Bi6ZnO7(PO4)2 (space group C2), F on the O site (F_O) by ML-hybrid DFT (HSE06) (remark: further charges may be stable) → (0/+) charge transition level below the CBM 0.2 eV
Bi4Ta2O11 (space group P-1), W on Ta's site by ML-hybrid DFT (HSE06) (remark: further charges may be stable) → (0/+) charge transition level below the CBM 1.1 eV
Sr(SCN)2 (space group C2/c), interstitial H (H_i) by ML-r2SCAN with HSE06 band edges (remark: further charges may be stable) → (0/+) charge transition level below the CBM 2.6 eV
Ba3In2O6 (space group I4/mmm), Cl on the O site (Cl_O) by ML-r2SCAN with HSE06 band edges (remark: further charges may be stable) → (0/+) charge transition level below the CBM 0.0 eV
Sr4RhTaO8 (space group Cmmm), Cl on the O site (Cl_O) by ML-r2SCAN with HSE06 band edges (remark: further charges may be stable) → (0/+) charge transition level below the CBM 1.3 eV
BaSnS3 (space group Pnma), Sb on the Sn site (Sb_Sn) by ML-hybrid DFT (HSE06) (remark: further charges may be stable) → (0/+) charge transition level below the CBM 0.7 eV
CuZn2InSe4 (space group I-42m), Pt on the Zn site (Pt_Zn) by ML-hybrid DFT (HSE06) (remark: further charges may be stable) → (0/+) charge transition level below the CBM 1.0 eV
Ca5SeO4 (space group C2/m), interstitial Se by ML-DD-RSH-CAM (remark: further charges may be stable) → (0/+) charge transition level below the CBM 3.6 eV
Zn2GaAsN4 (space group I-4), Gd on Zn's site by ML-r2SCAN with HSE06 band edges (remark: further charges may be stable; 4f levels left out) → (0/+) charge transition level below the CBM 0.0 eV
CdGa4Sb4Se (space group R3m), Tb on Cd's site by ML-hybrid DFT (HSE06) (remark: further charges may be stable; 4f levels left out) → (0/+) charge transition level below the CBM 0.0 eV
C7H7LiO4 (space group P21/c), In on the O site (In_O) by ML-hybrid DFT (HSE06) (remark: further charges may be stable) → (0/+) charge transition level below the CBM 2.3 eV
Ag2HgGeS4 (space group I-42m), S on the Ge site (S_Ge) by ML-r2SCAN with HSE06 band edges (remark: further charges may be stable) → (0/+) charge transition level below the CBM 0.5 eV
MgSb2Si2S2 (space group R-3m), Mg on the Sb site (Mg_Sb) by ML-r2SCAN+rVV10 with HSE06 band edges (remark: further charges may be stable) → (0/+) charge transition level below the CBM 0.8 eV
PdSO3 (space group P21/m), Pd self-interstitial (Pd_i) by ML-r2SCAN+rVV10 with HSE06 band edges (remark: further charges may be stable) → (0/+) charge transition level below the CBM 1.8 eV
ordered Hg0.5Zn0.5Te0.5S0.5 (space group R3m), In on the Hg site (In_Hg) by ML-r2SCAN+rVV10 with HSE06 band edges (remark: further charges may be stable) → (0/+) charge transition level below the CBM 0.0 eV
ordered CuGaTe1.5S0.5 (space group C2), Mg on the Cu site (Mg_Cu) by ML-hybrid DFT (HSE06) (remark: further charges may be stable) → (0/+) charge transition level below the CBM 0.0 eV
ZnIO3F (space group P-1), N on O's site by ML-r2SCAN with HSE06 band edges (remark: further charges may be stable) → (0/+) charge transition level below the CBM 3.5 eV
ordered AgTa0.125Nb0.875O3 (space group R3), Ag on the Ta site (Ag_Ta) by ML-hybrid DFT (HSE06) (remark: further charges may be stable) → (0/+) charge transition level below the CBM 2.9 eV
KNaLaNbO5 (space group P4/nmm), Cr on the Nb site (Cr_Nb) by ML-r2SCAN with HSE06 band edges (remark: further charges may be stable) → (0/+) charge transition level below the CBM 3.5 eV
Mg4Al2Te7 (space group C2), Al on the Te site (Al_Te) by ML-r2SCAN with HSE06 band edges (remark: further charges may be stable) → (0/+) charge transition level below the CBM 1.5 eV
Ta4Co5As5 (space group I-4), O on the As site (O_As) by ML-hybrid DFT (HSE06) (remark: further charges may be stable) → (0/+) charge transition level below the CBM 1.2 eV
SrBe3GeN4 (space group I41/a), Mn on the Be site (Mn_Be) by ML-r2SCAN with HSE06 band edges (remark: further charges may be stable) → (0/+) charge transition level below the CBM 2.5 eV
ordered In0.25Al0.75As (space group P3m1), As on the In site (As_In) by ML-r2SCAN with HSE06 band edges (remark: further charges may be stable) → (0/+) charge transition level below the CBM 0.9 eV
La3GaO6 (space group Cmc21), Pd on the Ga site (Pd_Ga) by ML-r2SCAN with HSE06 band edges (remark: further charges may be stable) → (0/+) charge transition level below the CBM 3.6 eV
CaSn2F6 (space group P-1), In on Sn's site by ML-r2SCAN+rVV10 with HSE06 band edges (remark: further charges may be stable) → (0/+) charge transition level below the CBM 2.8 eV
InGeSe (space group R-3m), Br on the Se site (Br_Se) by ML-hybrid DFT (HSE06) (remark: further charges may be stable) → (0/+) charge transition level below the CBM 0.0 eV
PbAl2O4 (space group P21/c), Al monovacancy (V_Al) by ML-r2SCAN with HSE06 band edges (remark: further charges may be stable) → (0/+) charge transition level below the CBM 3.6 eV
TaSeCl3 (space group P2/c), interstitial H (H_i) by ML-DD-RSH-CAM (remark: further charges may be stable) → (0/+) charge transition level below the CBM 1.3 eV
Ba3(YO3)P (space group P63/mmc), Al on the Y site (Al_Y) by ML-DD-RSH-CAM (remark: further charges may be stable) → (0/+) charge transition level below the CBM 1.9 eV
NaYS2 (space group R-3m), interstitial H (H_i) by ML-hybrid DFT (HSE06) (remark: further charges may be stable) → (0/+) charge transition level below the CBM 1.0 eV
CuBe2BS4 (space group Pmc21), Tm on the Be site (Tm_Be) by ML-r2SCAN with HSE06 band edges (remark: further charges may be stable; 4f levels left out) → (0/+) charge transition level below the CBM 0.6 eV
BaS8 (space group C2/c), interstitial Li (Li_i) by ML-hybrid DFT (HSE06) (remark: further charges may be stable) → (0/+) charge transition level below the CBM 0.9 eV